Properties predicted by machine learning for materials that may not exist (not calculations).

Calculations on IrMgNdZr [Pmma] with ML-r²SCAN yield a density of states at the Fermi level of 0.67 per eV per atom.
Calculations on Be13Ga [Fm-3c] with ML-r²SCAN yield an imaginary part of the dielectric constant due to interband transitions at 2 eV of 20.2.